Estimates, from a fitted model

Columns: ML-estimated thermal conductivity [W m⁻¹ K⁻¹]; ML-estimated shear modulus [GPa]; ML-estimated modulus of elasticity [GPa]
As0.94P0.06 = 3.86, 24.2, 60
Ba3Sn0.01Zr1.99S7 = 0.89, 31.7, 78
Zr6.22Mn0.73Te1.886Se0.164 = 5.2, 58, 150
hexagonal SiC0.99N0.01 (P6_3mc, No. 186) = 227, 184, 425
CrTeCl = 2.95, 17.9, 44.1
Ho0.3Er0.7S0.99O0.006 = 23.2, 50, 125
monoclinic Dy3SbO3 (C2/m, No. 12) = 1.78, 44.1, 113
La2Hf2S0.35O6.65 = 1.97, 81, 206
BeAl1.98Cr0.02O4 = 28.6, 160, 397
Zr0.25Sn0.75Te2 = 0.81, 16.1, 40.7
BaDy2Cu0.95Ca0.05O5 = 2.11, 66, 169
Cd0.93Be0.07Te = 2.28, 15.0, 39.8
Y0.99Bi0.01VS4 = 2.38, 21.0, 55
Sr0.14Cd0.86F2 = 1.70, 29.7, 79
Ag12Sb4S13 = 0.322, 6.6, 17.7
Pd3SeS5 = 20.5, 23.1, 58
Hf2Ni2Pb = 16.0, 62, 168
Sr17Tm16Zn8Pt4O57 = 1.36, 64, 163
P63/mmc InPd3Sb = 18.8, 33.6, 97
InAg3Se4 = 4.63, 11.9, 32.6
cubic Rb3NbSe4 (I-43m, No. 217) = 0.77, 6.6, 17.0
Ca2NdNbO6 = 1.94, 69, 177
SrGa2SbTe6 = 0.495, 14.8, 38.0
KSbTe2 = 0.80, 13.2, 33.5